Estimates, from a fitted model

Columns: ML-estimated room-temperature thermal conductivity [W/(m K)]; ML-estimated highest phonon frequency [THz]; ML-estimated Young's modulus [gigapascals]; ML-estimated bulk modulus [gigapascals]; ML-estimated Debye θ [kelvin]
Na2TiSeO6, 2.3 26.9 114 72 482
CoO$_3$Sc, 7.3 20.7 279 220 616
AgPrTe2, 0.9 4.36 57 46 186
K$_{0.8}$Rb$_{0.2}$Cl, 3.0 4.77 22.7 18 212
SrCrHSF5, 1.3 45.7 55 44 315
Cu$_3$Fe$_2$O$_{18}$S$_6$, 2.4 34.3 61 48 351
Bi$_6$Nd$_2$O$_{27}$P$_6$, 1.5 31.4 109 90 356
Ge$_3$P$_4$V, 11 12.5 96 59 357
Fe$_5$O$_{12}$Sm$_3$, 4.8 21.5 182 160 500
CaGeSb$_2$ (I$\bar{4}$2d, No. 122), 2.5 7.33 38.6 41 197
Zn6Ge3As2P6, 5.4 11.6 115 73 377
OSe$_4$Zr$_3$ (P$\bar{1}$, No. 2), 2.1 12.8 91 68 259
Pd3Ni3Sb4, 26 7.08 108 130 250
ClRe$_3$S$_4$, 2.3 14.7 46.8 26 187
Cu4O19N6, 2.6 50.5 27.1 16 260
DyLiSb (F-43m), 11 9.34 90 60 255
FeKOSe, 3.3 17.9 39.4 34 242
BiRbTe$_2$, 0.68 3.77 38.9 28 157
ErSr4B3O10 (Cm), 1.6 40.0 101 80 409
CeNaTe$_2$, 1.2 4.91 40.2 30 174
K$_3$O$_3$Si, 1.4 25.4 48.5 42 353
Si$_3$Br$_{0.03}$N$_{3.68}$O$_{0.22}$, 31 32.5 300 220 920
Cl$_7$Gd$_2$ISn, 0.63 7.95 32.6 30 181
Al2SnPbSe6, 0.67 12.0 39.1 29 188
MgO$_4$SrTi, 2.9 22.2 221 140 587
NiO$_2$Tm$_6$ (P$\bar{6}$2m, No. 189), 4.2 9.90 107 90 241
Cd$_2$Sn, 38 3.28 43.3 46 176
CdSb$_2$Te$_4$, 0.72 4.77 41.5 35 159
Ho$_2$S$_4$Zn, 2.8 10.5 79 73 277
Al$_5$La$_3$O$_{12}$, 6.8 26.3 203 150 576
Er$_2$InP$_3$, 2.8 9.35 109 79 307
EuO$_{10}$Sr$_3$Ti$_3$, 2.6 22.0 234 160 514